- In₂SnCs₂Cl₆ (No. 12): ML-r2SCAN+U+rVV10 shifted to the HSE06 gap α at 589 nm (direct transitions only) 0.0 per μm
- Na2MnF5 (P21/c): ML-r2SCAN+U shifted to the HSE06 gap α at 589 nm (direct transitions only) 0.0 per μm
- K₂Cs₃F₅ (No. 139): ML-r2SCAN shifted to the HSE06 gap + SOC α at 589 nm (direct transitions only) 0.0 per μm
- Al₂Ba₃Sb₄ (No. 15): ML-r2SCAN shifted to the HSE06 gap + SOC α at 589 nm (direct transitions only) 18.2 per μm
- K9Na3Bi4Te12 (C2/c): ML-r2SCAN+rVV10 shifted to the HSE06 gap α at 589 nm (direct transitions only) 6.2 per μm
- C24H26Cl2Ge2 (P-1): ML-r2SCAN+rVV10 shifted to the HSE06 gap α at 589 nm (direct transitions only) 0.0 per μm
- CuRb₂F₃ (No. 15): ML-r2SCAN+rVV10 shifted to the HSE06 gap α at 589 nm (direct transitions only) 0.0 per μm
- Be₂ScNaK₂Cl₁₀ (No. 12): ML-r2SCAN shifted to the HSE06 gap + SOC α at 589 nm (direct transitions only) 0.0 per μm